{"formula": "Pm-3m YPt3(110) on F-43m AlSb(110)", "xc": "ML-r2SCAN+rVV10", "remark": "this method failed a lab check", "work of separation [J/m2]": 3.22}
{"formula": "Fm-3m RbI(100)/P-4m2 AlInAs2(100) [zincblende (110)]", "xc": "ML-r2SCAN+rVV10 with HSE06 band edges", "valence band offset Ev(film) − Ev(substrate) [eV]": -1.75}